These calculated values have been blurred a little, so none is exact.

The ΔE_seg (bulk reference) that approximate r2SCAN (VASP, relaxed, spin orbit: False) assigns to an amorphous Ti0.33(Si,Ge)0.67 contact on Si0.5Ge0.5 (sample 3) with the Ge atom at site 3 of layer 1 (coordinated to 2 Ti, 1 Ge and 2 Si) replaced by In is about -1.03 eV.
The approximate r2SCAN (Ansatz, on VASP's structure, k points: 4, spin orbit: False) value of the ΔE_seg (bulk reference) for substitutional P on Si site 4 of plane 2, with 4 Si nearest neighbors, in sample 2 of an amorphous Pt0.50Si0.50 contact to Si is about -1.06 eV.
According to approximate HSE06 with spin–orbit coupling, the ΔE_seg (bulk reference) for Si-site Sn at the junction of amorphous Ti0.50(Si,Ge)0.50 with Si0.5Ge0.5 (sample no. 13, layer 5, site no. 1, local environment: 3 Ge, 1 Si) equals 0.16 eV.
Evaluating the ΔE_seg (bulk reference) for B for Si in plane 5 (site 1, with 4 Si as neighbours) at a contact of amorphous Ti0.50Si0.50 on Si, sample 1 with approximate r2SCAN (VASP, relaxed, k points: 4) gives -0.7 eV.
The table lists the approximate HSE06 with spin–orbit coupling ΔE_seg (bulk reference) for wide sample 7 of an amorphous Ti0.50Si0.50 contact on Si with As at interstitial site 2 of the film (neighbours: 2 Ti, 4 Si) as -1.0 eV.
The approximate HSE06 with spin–orbit coupling data give the ΔE_seg (bulk reference) for the Sn_Si point defect in layer 1 of Si0.5Ge0.5/a-Ti0.33(Si,Ge)0.67 interface sample 2 (site 2, coordination environment: 1 Ti, 2 Ge, 2 Si) as about 0.11 eV.
This section concerns As for Si in plane 5 (site 1, with 4 Si as neighbours) at a contact of amorphous Ti0.50Si0.50 on Si, sample 14, whose ΔE_seg (bulk reference) in approximate HSE06 with spin–orbit coupling is about -0.56 eV.
For the ΔE_seg (bulk reference) of the gallium dopant occupying germanium site 6, surrounded by 3 Ti, 1 Ge and 2 Si, in the film of an a-Ti0.33(Si,Ge)0.67-on-Si0.5Ge0.5 contact (sample 3), approximate r2SCAN (Ansatz, unrelaxed, k points: 4) yields -0.30 eV.
Based on approximate HSE06 with spin–orbit coupling, the ΔE_seg (bulk reference) for substitutional P on Si site 3 of plane 3, with 4 Si nearest neighbors, in sample 2 of an amorphous Co0.50Si0.50 contact to Si is estimated at about -0.72 eV.
[approximate r2SCAN (Ansatz, unrelaxed)] The ΔE_seg (bulk reference) for the boron impurity neighbouring 1 Ti in a cavity of the amorphous Ti0.33(Si,Ge)0.67 overlayer at its junction with the Si0.5Ge0.5 substrate (site 2 of sample 4) is -0.10 eV.
The approximate HSE06 (VASP, unrelaxed) number for the ΔE_seg (bulk reference) of As for Si in plane 1 (site 2, with 2 Ti and 2 Si as neighbours) at a contact of amorphous Ti0.50Si0.50 on Si, sample 10 is about -0.8 eV.
The approximate r2SCAN (VASP, relaxed, k points: 6, spin orbit: False) result for the ΔE_seg (bulk reference) of Si-site In at the junction of amorphous Ti0.50(Si,Ge)0.50 with Si0.5Ge0.5 (sample no. 9, layer 3, site no. 2, local environment: 2 Ge, 2 Si) is -0.64 eV.
With exchange and correlation described by approximate r2SCAN (VASP, relaxed, k points: 4), the ΔE_seg (bulk reference) for S for Ge in the film (site 7, with 4 Ti and 1 Ge as neighbours) at a contact of amorphous Ti0.50Ge0.50 on Ge, sample 2 is about -2.98 eV.
Estimated ΔE_seg (bulk reference) for substitutional As on Si site 4 of plane 3, with 4 Si nearest neighbors, in sample 26 of an amorphous Ti0.50Si0.50 contact to Si (approximate r2SCAN (Ansatz, unrelaxed, cells: 4)): about -0.4 eV.
In approximate r2SCAN (VASP, relaxed), the ΔE_seg (bulk reference) associated with Ga for Si in plane 3 (site 2, with 1 Ge and 3 Si as neighbours) at a contact of amorphous Ti0.33(Si,Ge)0.67 on Si0.5Ge0.5, sample 4 is -0.4 eV.
